A neutral N vacancy in tetragonal Li$_2$WSiN$_4$ in I$\bar{4}$2m, no. 121 (under nitrogen-rich conditions) was studied in ML-r²SCAN, where its defect formation energy equals 3.69 eV.
A neutral O vacancy in orthorhombic SiV$_2$O$_4$ in Cmmm, no. 65 (under oxygen-rich conditions) was studied in ML-r2SCAN+U, where its defect formation energy equals 6.06 eV.
Within ML-r²SCAN, a neutral O vacancy in triclinic NdMoO$_4$Br in P$\bar{1}$, no. 2 (under oxygen-rich conditions) is found to have a defect formation energy of 4.98 eV.
Within ML-r²SCAN, a neutral Pt vacancy in monoclinic palladium platinum silicide PdPtSi$_2$ in P2$_1$/m, no. 11 (under platinum-rich conditions) is found to have a defect formation energy of 2.40 eV.
A neutral Zn vacancy in tetragonal La-Sc-Zn compound LaSc$_3$Zn$_2$ in P4/mmm, no. 123 (under zinc-rich conditions) was studied in ML-r²SCAN, where its defect formation energy equals 1.68 eV.
A neutral Ni vacancy in cubic Ni-Au compound Ni$_3$Au in Pm$\bar{3}$m, no. 221 (under nickel-rich conditions) was studied in ML-r²SCAN, where its defect formation energy equals 0.86 eV.
Within ML-r²SCAN, a neutral N vacancy in Zr3N2 in Immm (N-rich) is found to have a defect formation energy of 3.95 eV.
Within ML-r²SCAN, a neutral Cu vacancy in orthorhombic magnesium copper nitride MgCuN in Pnma, no. 62 (under copper-rich conditions) is found to have a defect formation energy of 0.97 eV.
Within ML-r²SCAN, a neutral Ca vacancy in monoclinic Ca$_5$As$_2$Te$_2$ in C2/m, no. 12 (under calcium-rich conditions) is found to have a defect formation energy of 4.00 eV.
A neutral O vacancy in Zn2FeV3O11 in P-1 (O-rich) was studied in ML-r2SCAN+U, where its defect formation energy equals 3.37 eV.
Within ML-r²SCAN, a neutral O vacancy in SeO3 in R-3c (O-rich) is found to have a defect formation energy of 1.05 eV.
Within ML-r2SCAN+rVV10, a neutral K vacancy in K2TlY2ScS6 in C2/m (K-rich) is found to have a defect formation energy of 3.37 eV.
A neutral O vacancy in orthorhombic Ba$_3$Sb$_2$O in Pbam, no. 55 (under oxygen-rich conditions) was studied in ML-r2SCAN+U, where its defect formation energy equals 5.15 eV.
A neutral Cu vacancy in Ba6Sr4Cu15Au5 in Imm2 (Cu-rich) was studied in ML-r²SCAN, where its defect formation energy equals 0.10 eV.
A neutral Ag vacancy in CaTi5Nb3Zn5Ag7 in R3 (Ag-rich) was studied in ML-r²SCAN, where its defect formation energy equals 0.97 eV.
A neutral Si vacancy in orthorhombic ZnSiUO$_6$ in P2$_1$2$_1$2, no. 18 (under silicon-rich conditions) was studied in ML-r2SCAN+rVV10, where its defect formation energy equals 12.54 eV.
Within ML-r2SCAN+rVV10, a neutral Se vacancy in monoclinic CrPSe$_4$ in C2/m, no. 12 (under selenium-rich conditions) is found to have a defect formation energy of 1.09 eV.
Within ML-r²SCAN, a neutral N vacancy in tetragonal Mn$_{10}$SB$_9$N$_{20}$ in I$\bar{4}$, no. 82 (under nitrogen-rich conditions) is found to have a defect formation energy of 1.07 eV.
Within ML-r²SCAN, a neutral Pd vacancy in La3Pd2Sc9 in Imm2 (Pd-rich) is found to have a defect formation energy of 2.61 eV.
A neutral Se vacancy in rhombohedral zinc aluminum selenide Zn$_3$Al$_2$Se$_6$ in R3, no. 146 (under selenium-rich conditions) was studied in ML-r²SCAN, where its defect formation energy equals 3.10 eV.
A neutral Au vacancy in triclinic Sr$_3$AuZr$_4$(AsO$_4$)$_8$ in P1, no. 1 (under gold-rich conditions) was studied in ML-r2SCAN+rVV10, where its defect formation energy equals 2.16 eV.
A neutral Cd vacancy in tetragonal K-Pd-Cd compound KPdCd$_3$ in I4mm, no. 107 (under cadmium-rich conditions) was studied in ML-r²SCAN, where its defect formation energy equals 0.77 eV.
A neutral P vacancy in tetragonal AlGaAsP in I$\bar{4}$2d, no. 122 (under phosphorus-rich conditions) was studied in ML-r²SCAN, where its defect formation energy equals 4.40 eV.
A neutral Pd vacancy in rhombohedral nickel palladium silicide Ni$_3$PdSi$_6$ in R$\bar{3}$m, no. 166 (under palladium-rich conditions) was studied in ML-r²SCAN, where its defect formation energy equals 2.11 eV.
A neutral S vacancy in orthorhombic La$_2$TeS$_5$ in Cmcm, no. 63 (under sulfur-rich conditions) was studied in ML-r2SCAN+rVV10, where its defect formation energy equals 0.55 eV.
Within ML-HSE, a neutral Te vacancy in Ca4SiTe2 in Cc (Te-rich) is found to have a defect formation energy of 4.18 eV.
Within ML-r²SCAN, a neutral Cu vacancy in hexagonal Y$_2$Be$_2$Al$_2$Cu$_3$Pd$_2$ in P6/mmm, no. 191 (under copper-rich conditions) is found to have a defect formation energy of 1.29 eV.
Within ML-r²SCAN, a neutral Fe vacancy in tetragonal Fe-Rh-Sn compound FeRh$_3$Sn$_4$ in P4/mmm, no. 123 (under iron-rich conditions) is found to have a defect formation energy of -0.40 eV.
A neutral Cd vacancy in orthorhombic cadmium aluminum sulfide CdAl$_2$S$_4$ in Cmcm, no. 63 (under cadmium-rich conditions) was studied in ML-r²SCAN, where its defect formation energy equals 3.58 eV.
A neutral Ga vacancy in YGa3 in Pm-3m (Ga-rich) was studied in ML-r²SCAN, where its defect formation energy equals 0.69 eV.
Within ML-r2SCAN+rVV10, a neutral vanadium vacancy in orthorhombic iridium vanadium telluride Ir$_2$VTe$_2$ in Pbam, no. 55 (under vanadium-rich conditions) is found to have a defect formation energy of 2.70 eV.
A neutral Y vacancy in tetragonal Y-Sc-Pt compound YSc$_4$Pt$_5$ in P4/mmm, no. 123 (under yttrium-rich conditions) was studied in ML-r²SCAN, where its defect formation energy equals 2.52 eV.